According to ML-r2SCAN, Ti3CrPt12 (space group P4/mmm) has an elastic constant (C33) of 362 GPa.
At the ML-r2SCAN level, Fe5Al4Li2H25 (space group I4mm) shows a states at Fermi level of 0.106 per eV per atom.
According to ML-r2SCAN+rVV10, BNH3F3 (space group Pbca) has an electron density of states mass of 0.63 m_e.
At the ML-r2SCAN+U level, FeKGe3O8 (space group P-1) shows a distance to the next valence band of its spin of 0.013 eV.
At the ML-r2SCAN+rVV10 level, LaBa4CsSi6 (space group Pmmn) shows a states at Fermi level of 0.323 per eV per atom.
At the ML-r2SCAN level, La3ONTe2 (space group C2/m) (T = 300 K) shows a frequency below which heat is carried (90%) of 153 cm-1.
At the ML-r2SCAN shifted to the HSE06 gap + spin-orbit coupling level, PbHfP2O8 (space group P-1) shows a Abbe number of 41.7.
At the ML-r2SCAN+rVV10 level, ordered CaTe0.8S0.2 (space group Immm) shows a cohesive energy with spin-orbit coupling of 4.28 eV/atom.